Neural-network predictions for known or invented materials (not first-principles results):

At the ML-r²SCAN+U level, Li2RuFe2O5 [C2/m] shows a formation energy of -1.65 eV per atom.
According to ML-DFT-r2SCAN, BaSr2In9 [R-3m] has a formation energy of -0.43 eV per atom.